At the ML-r2SCAN+rVV10 with HSE06 band edges level, monolayer BiOCl on Ti(11-20) (remark: this method failed a lab check) shows a Schottky barrier height for electrons of 0.11 eV.

At the ML-r2SCAN+rVV10 with HSE06 band edges level, 1L-MoSSe (Se side down) supported on PdTe2 (remark: this method failed a lab check) shows a Schottky barrier height for electrons of 1.09 eV.